Neural-network predictions for possibly hypothetical materials (not simulated directly).

Fm-3m BaF<sub>2</sub>(110) contacted by P6<sub>3</sub>/mmc Cr<sub>2</sub>AlC(0001), fit 3; ML-r²SCAN+rVV10 with HSE06 band edges (remark: this method failed a lab check); electron barrier: 2.49 eV
Tm<sub>2</sub>ZrCo<sub>2</sub> [Pnnm]; ML-DFT-r2SCAN; shear modulus: 28.6 GPa
FrRbPa<sub>6</sub>N<sub>8</sub>O<sub>4</sub> [C2/c]; ML-DFT-r2SCAN; estimated band gap: 1.78 eV
Cr(100)/1L-ZrS<sub>2</sub> contact; ML-r²SCAN+rVV10 with HSE06 band edges (remark: this method failed a lab check); electron barrier: 0.74 eV
Cr<sub>3</sub>Ga<sub>3</sub>Bi<sub>4</sub>S<sub>9</sub>O<sub>6</sub> [P-1]; ML-r²SCAN+rVV10, without spin-orbit coupling, over all directions; mean electron mass: 1.32 electron masses
a-SiO<sub>2</sub>/a-HfO<sub>2</sub> (oxide layer: 75% Cs + 25% In); ML-DFT-r2SCAN (remark: a learned potential made the glass; this method failed a lab check; the HfO2 is largely crystalline); threshold shift: -1.819 V
amorphous Si52Ge33Ti10Ba5 oxide; ML-DFT-r2SCAN (remark: a learned potential made the glass); static dielectric constant: 5.67
R-3m NaN<sub>3</sub>(01-12) contacted by Cmcm NbB(010); ML-r²SCAN+rVV10 with HSE06 band edges (remark: this method failed a lab check); electron barrier: 1.67 eV
amorphous silicon aluminum oxynitride (Si<sub>0.89</sub>Al<sub>0.11</sub>O<sub>1.206</sub>N<sub>0.493</sub>); an ML model of a learned potential; density: 2.55 g/cm³
amorphous Si<sub>0.74</sub>Ti<sub>0.26</sub>O<sub>x</sub>; ML-DFT-r2SCAN (remark: a learned potential made the glass); static dielectric constant: 5.65
CaGeWO<sub>6</sub> [P-6c2], (11-24) surface; ML-DFT-r2SCAN; ionization potential: 7.32 eV
AlSb<sub>0.1875</sub>As<sub>0.8125</sub>/InP<sub>0.3125</sub>As<sub>0.6875</sub> interface, strained to In<sub>0.4375</sub>Ga<sub>0.5625</sub>Sb (001); ML-HSE06 with spin–orbit coupling (remark: this method failed a lab check); electron barrier from the first layer into the second: -0.66 eV